ML estimates for materials that may not exist.

At the ML-r²SCAN+U level, a (0 0 1)-oriented orthorhombic AgCo$_2$O$_4$ surface [Pmmn] (from the bulk band edges) shows a VBM depth below vacuum of 4.51 eV.